Calculated results with some random noise added

Crystal; Symmetry; System; Theory; Remark; Result
β-Ga2O3; C2/m; Hf on Ga's site next to Zr on Ga's site; approximate HSE06; -; association energy (Fermi level in the middle of the gap, > 0 is attractive) -0.56 eV
wurtzite AlN; -; V_N-Y_Al pair; approximate HSE06; -; association energy (Y_Al[0] + V_N[0] ⇌ (Y_Al-V_N)[0], > 0 is attractive) 1.12 eV
wurtzite GaN; P63mc; Sc_Ga-In_Ga pair; approximate HSE06; -; association energy (In_Ga[0] + Sc_Ga[0] ⇌ (In_Ga-Sc_Ga)[0], > 0 is attractive) -0.07 eV
diamond cubic Si; Fd-3m; Li_i-Sn_Si pair; approximate HSE06; -; association energy (Fermi level at the conduction band minimum, > 0 is attractive) -0.22 eV
4H-SiC; -; C_i-P_Si pair; approximate HSE06; -; association energy (P_Si[+] + C_i[2−] ⇌ (P_Si-C_i)[−], > 0 is attractive) 2.11 eV
2H-MoS2; P63/mmc; H_i-P_S pair; approximate HSE06; -; association energy (P_S[−] + H_i[+] ⇌ (P_S-H_i)[0], > 0 is attractive) 1.44 eV
polar orthorhombic HfO2; Pca21; H_i-Sr_Hf pair; approximate HSE06; the host may rearrange around Sr_Hf–H_i(+1); association energy (Sr_Hf[0] + H_i[+] ⇌ (Sr_Hf-H_i)[+], > 0 is attractive) 0.39 eV
HfSiO4; I41/amd; La on Hf's site next to La on Hf's site; approximate HSE06; -; association energy (La_Hf[−] + La_Hf[0] ⇌ (La_Hf-La_Hf)[−], > 0 is attractive) 0.17 eV
α-Al2O3; -; Zn_Al-Si_Al pair; approximate HSE06; -; association energy (neutral pair from neutral constituents, > 0 is attractive) 7.04 eV
monoclinic ZrO2; P21/c; Ti on Zr's site next to a vacancy of Zr; approximate HSE06; "Ti_Zr–v_Zr can rearrange into a lower defect; v_Zr can rearrange into a lower defect"; association energy (Ti_Zr[0] + V_Zr[4−] ⇌ (Ti_Zr-V_Zr)[4−], > 0 is attractive) 0.7 eV
hexagonal La2O3; P-3m1; V_La-F_O pair; approximate HSE06; "the host may rearrange around F_O–v_La(+1); F_O–v_La can rearrange into a lower defect; the host may rearrange around v_La(0)"; association energy (F_O[+] + V_La[0] ⇌ (F_O-V_La)[+], > 0 is attractive) 0.43 eV
rock-salt MgO; -; V_Mg-N_O pair; approximate HSE06; N_O–v_Mg can rearrange into a lower defect; association energy (N_O[−] + V_Mg[2−] ⇌ (N_O-V_Mg)[3−], > 0 is attractive) -1.4 eV
HfZrO4; Pc; Sc_Hf-F_O pair, ordered alloy; approximate HSE06; -; association energy (F_O[0] + Sc_Hf[−] ⇌ (F_O-Sc_Hf)[−], > 0 is attractive) 0.19 eV
hexagonal BN; -; H_i-Mg_B pair; approximate HSE06; -; association energy (neutral pair from neutral constituents, > 0 is attractive) 5.26 eV
InGaZnO4; P2/m; F_i-Li_Zn pair, ordered alloy; approximate HSE06; "Li_Zn–F_i can rearrange into a lower defect; F_i can rearrange into a lower defect"; association energy (Li_Zn[−] + F_i[0] ⇌ (Li_Zn-F_i)[−], > 0 is attractive) 0.56 eV
bixbyite In2O3; -; V_In-F_O pair; approximate HSE06; "the host may rearrange around F_O–v_In(+2); the host may rearrange around v_In(+1)"; association energy (F_O[+] + V_In[+] ⇌ (F_O-V_In)[2+], > 0 is attractive) 0.25 eV